According to ML-DFT-r2SCAN, GaRuMnW in P4/mmm has a reflectivity at 650 nm of 58.1 %.
According to ML-DFT-r2SCAN, La10Cu7SiNi3 in I213 has a reflectivity at 650 nm of 59.7 %.
According to ML-DFT-r2SCAN, Sn2Ag2Sc in P4/nmm has a reflectivity at 650 nm of 60.3 %.
At the ML-DFT-r2SCAN level, AuRh3Ca2Sb4 in P-4m2 shows a reflectivity at 650 nm of 54.7 %.
At the ML-DFT-r2SCAN level, Nb3PdY3Ge2 in R32 shows a reflectivity at 650 nm of 54.7 %.
At the ML-DFT-r2SCAN level, MnYZn2Sn2 in P63/mmc shows a reflectivity at 650 nm of 56.3 %.
According to ML-DFT-r2SCAN, ordered Hf0.5Zr1.5N in C2/m has a reflectivity at 650 nm of 48.1 %.
According to ML-DFT-r2SCAN, Al2AgRuLa in I-4m2 has a reflectivity at 650 nm of 54.8 %.
According to ML-DFT-r2SCAN, In3Pt3Mg2 in P63/mcm has a reflectivity at 650 nm of 68.0 %.
At the ML-r2SCAN+rVV10 level, AlTa3S6 in P63/mcm shows a reflectivity at 650 nm of 38.7 %.
According to ML-DFT-r2SCAN, PtHf6As2 in P-62m has a reflectivity at 650 nm of 57.6 %.
According to ML-DFT-r2SCAN, Rh4LiLa2Si3 in R32 has a reflectivity at 650 nm of 50.9 %.
According to ML-DFT-r2SCAN, Au4Y2ScGe4 in Immm has a reflectivity at 650 nm of 50.9 %.
According to ML-DFT-r2SCAN, LaRaO3 in R-3c has a reflectivity at 650 nm of 21.4 %.
At the ML-DFT-r2SCAN level, AgY in Cmcm shows a reflectivity at 650 nm of 65.0 %.
According to ML-DFT-r2SCAN, Al3Ho in R-3m has a reflectivity at 650 nm of 60.3 %.